ML estimates.

When amorphous Si20Ge7Sb7S60Se6 is calculated with an ML model of a learned potential, the density is 2.3 g/cm³. When glassy Ge5S2Sb8Se85 is calculated with an ML model of a learned potential, the density is 4.3 g/cm³. When amorphous Te52Sr45Sc3 oxide is calculated with an ML model of a learned potential, the density is 4.5 g/cm³. When glassy Si0.71Sc0.22Ti0.07OxNy (N/(N+O) = 0.06) is calculated with an ML model of a learned potential, the density is 2.6 g/cm³. We ran an ML model of a learned potential on amorphous Ge33Si12Sb7Te36Se12 and found that its density is 4.9 g/cm³. We ran an ML model of a learned potential on melt-quenched amorphous La/Ti-doped SiO2 (12 cation % La and 5 cation % Ti) and found that its density is 2.7 g/cm³. When glassy Si0.89Ti0.11OxNy (N/(N+O) = 0.28) is calculated with an ML model of a learned potential, the density is 2.6 g/cm³. When glassy Si0.4Ti0.35Al0.25O1.875 is calculated with an ML model of a learned potential, the density is 2.9 g/cm³. When amorphous Si47Se9Ge4S40 is calculated with an ML model of a learned potential, the density is 2.3 g/cm³. When glassy Ga9S9Se67Si15 is calculated with an ML model of a learned potential, the density is 3.6 g/cm³. We ran an ML model of a learned potential on amorphous Sb90Sc10 oxynitride with 22% N and found that its density is 5.0 g/cm³. We ran an ML model of a learned potential on glassy Ge26S37Si22Te15 and found that its density is 3.1 g/cm³. When glassy Ga28Ge10S37Sb14Te11 is calculated with an ML model of a learned potential, the density is 4.3 g/cm³. When glassy Si0.8Mg0.2OxNy (N/(N+O) = 0.16) is calculated with an ML model of a learned potential, the density is 2.5 g/cm³. We ran an ML model of a learned potential on amorphous Se59Ti41 oxynitride with 28% N and found that its density is 4.2 g/cm³. When glassy Si0.85La0.1Ti0.05OxNy (N/(N+O) = 0.38) is calculated with an ML model of a learned potential, the density is 3.1 g/cm³.